Mg3Zn2O5 in I4/mmm, interstitial Li / an ML model of the study of a defect (r2SCAN, against HSE06's band edges) (remark: further charges may be stable) / defect's formation energy in mid-gap, under the growth that favours it 2.50 eV
CaSiO3 in P21/c, interstitial O / an ML model of the study of a defect (r2SCAN, against HSE06's band edges) (remark: further charges may be stable) / defect's formation energy in mid-gap, under the growth that favours it 2.16 eV
Cd1 Te4 Zn3 in P-43m, Cu_Zn center, under the most favorable growth conditions for the defect / ML-r2SCAN+rVV10 with HSE06 band edges (remark: further charges may be stable) / formation energy with Fermi level in mid gap -0.09 eV
Ge2 Hf5 O20 Si3 in I4_1/amd, Ti_Hf center, under the most favorable growth conditions for the defect / ML-r2SCAN with HSE06 band edges (remark: further charges may be stable) / formation energy with Fermi level in mid gap 0.84 eV
GeSb4S7 in P21/m, N on S's site, in the growth that favours it most / ML-r2SCAN+rVV10 with HSE06 band edges (remark: further charges may be stable) / formation energy with Fermi level in mid gap 2.06 eV
Mo1 S2 Se2 W1 in P3m1, Rh_i center / an ML model of the study of a defect (r2SCAN+rVV10, against HSE06's band edges) (remark: further charges may be stable) / defect's formation energy in mid-gap, under the growth that favours it 2.51 eV
Mg2Si2SbP3 in C2, Pr on Mg's site, in the growth that favours it most / ML-r2SCAN with HSE06 band edges (remark: further charges may be stable) / formation energy with Fermi level in mid gap 1.73 eV
arsenic telluride in C2/m, H_i center / an ML model of the study of a defect (r2SCAN+rVV10, against HSE06's band edges) (remark: further charges may be stable) / defect's formation energy in mid-gap, under the growth that favours it 1.45 eV
KCuU2V2O12 in Pc, C on O's site / an ML model of the study of a defect (r2SCAN, against HSE06's band edges, with one trapped carrier's self-interaction removed) (remark: further charges may be stable) / defect's formation energy in mid-gap, under the growth that favours it 6.23 eV
Cd8Te7Se in F-43m, I on Te's site, in the growth that favours it most / ML-r2SCAN+rVV10 with HSE06 band edges (remark: further charges may be stable) / formation energy with Fermi level in mid gap -0.05 eV
Cs2 Li14 O14 Pb3 in Immm, Pb_Li center, under the most favorable growth conditions for the defect / ML-r2SCAN with HSE06 band edges (remark: further charges may be stable) / formation energy with Fermi level in mid gap 1.81 eV
BeSnP2 in I-42d, Rh on P's site / an ML model of the study of a defect (r2SCAN, against HSE06's band edges) (remark: further charges may be stable) / defect's formation energy in mid-gap, under the growth that favours it 2.49 eV
Ba1 F1 S1 in C2/m, O_F center, under the most favorable growth conditions for the defect / ML-r2SCAN with HSE06 band edges (remark: further charges may be stable) / formation energy with Fermi level in mid gap 0.68 eV
Mn4 Si7 in P-4c2, Si_i center, under the most favorable growth conditions for the defect / ML-r2SCAN with HSE06 band edges (remark: further charges may be stable) / formation energy with Fermi level in mid gap 3.73 eV
C6H24F6N2O2Sn in C2/m, interstitial Sn, in the growth that favours it most / ML-r2SCAN with HSE06 band edges (remark: further charges may be stable) / formation energy with Fermi level in mid gap 3.00 eV
Be2SiO4 in I4/mmm, interstitial O, in the growth that favours it most / ML-r2SCAN with HSE06 band edges (remark: further charges may be stable) / formation energy with Fermi level in mid gap 3.84 eV
Ba5 N6 Si2 in P2_12_12_1, K_Ba center / an ML model of the study of a defect (r2SCAN, against HSE06's band edges, with one trapped carrier's self-interaction removed) (remark: further charges may be stable) / defect's formation energy in mid-gap, under the growth that favours it 0.96 eV
Ge5 O11 Sr1 in P2_1/c, H_i center, under the most favorable growth conditions for the defect / ML-r2SCAN with HSE06 band edges (remark: further charges may be stable) / formation energy with Fermi level in mid gap -0.13 eV
Al4Sb3As in P-43m, Pd on As's site, in the growth that favours it most / ML-r2SCAN+rVV10 with HSE06 band edges (remark: further charges may be stable) / formation energy with Fermi level in mid gap 2.51 eV
Bi1 S3 Y1 in C2/m, N_S center, under the most favorable growth conditions for the defect / ML-r2SCAN with HSE06 band edges (remark: further charges may be stable) / formation energy with Fermi level in mid gap 2.38 eV
arsenopyrite (iron arsenic sulfide), Cl_S center, under the most favorable growth conditions for the defect / ML-r2SCAN with HSE06 band edges (remark: further charges may be stable) / formation energy with Fermi level in mid gap 1.75 eV
Mg1 S4 Sn1 Tl2 in I-42m, Tl_Sn center, under the most favorable growth conditions for the defect / ML-r2SCAN with HSE06 band edges (remark: further charges may be stable) / formation energy with Fermi level in mid gap 0.55 eV
Zn2SiO4 in R-3, Ag on Zn's site / an ML model of the study of a defect (r2SCAN, against HSE06's band edges) (remark: further charges may be stable) / defect's formation energy in mid-gap, under the growth that favours it 1.79 eV
lanthanum borogermanate stillwellite in P3_1, La_i center, under the most favorable growth conditions for the defect / ML-r2SCAN with HSE06 band edges (remark: further charges may be stable) / formation energy with Fermi level in mid gap 5.03 eV